Estimates, from a fitted model

Columns: ML-estimated direct gap [eV]; ML-estimated forbidden gap [electronvolts]; ML-estimated thermal conductivity [W/(m K)]; ML-estimated θ_D [K]; ML-estimated volume per atom [Å³ per atom]
RuNa2C2 is 1.60, 1.6, 4.99, 310, 16.89
BRhSeO5 is 2.67, 2.7, 6.1, 390, 11.82
cubic Ca0.7Mg0.3O (Fm-3m) is 6.85, 6.8, 12.4, 690, 12.51
Ti4Cu3BaO12 is 2.15, 1.8, 2.91, 550, 10.62
orthorhombic SmH2BrO2 (Pnma) is 5.53, 5.3, 1.54, 310, 13.40
Ba2GdIn0.9Al0.1Te5 is 1.56, 1.4, 0.60, 170, 35.5
In0.08Mg0.92Al2C2 is 3.58, 2.4, 10.3, 700, 11.66
Al4GeC4 is 2.87, 2.3, 11.4, 720, 11.73
SrSbO3 is 3.06, 2.5, 2.10, 410, 14.13
Dy4Te3Se4 is 1.42, 1.0, 1.63, 200, 28.2
K2HfBr6 is 4.02, 3.9, 0.67, 140, 32.8
Na2SeI6 is 1.69, 1.5, 0.51, 120, 38.1
CaP2O5 is 6.58, 6.2, 3.62, 430, 12.99
Ga2Zn2S5 is 2.22, 3.2, 3.14, 310, 20.0
As8GdNa3O26Sr3 is 5.47, 4.7, 1.83, 360, 14.09
AlSb0.99As0.01 is 1.95, 1.7, 34.8, 300, 28.9